These calculated values have been blurred a little, so none is exact

GeO2 (P3121), Br migration by the interstitial mechanism, α-quartz, charge -1 by approximate r²SCAN -> migration barrier height along [0 0 1] 0.56 eV
zinc-blende ZnS, interstitial P diffusion, -1 charge state by approximate r²SCAN -> migration barrier for 3D percolation 1.02 eV
bixbyite Y2O3, migration of the Be_Y–V_Y pair, -4 charge state by approximate r²SCAN (remark: The guest and the vacancy have formal charges of one sign, so they may repel, and be kept together only by the definition) -> migration barrier for 3D percolation 2.31 eV
TiO2 (P42/mnm), Cu migration by the interstitial mechanism, rutile, charge +2, unpaired electrons: 1 by approximate HSE -> migration barrier height along [0 0 1] 1 eV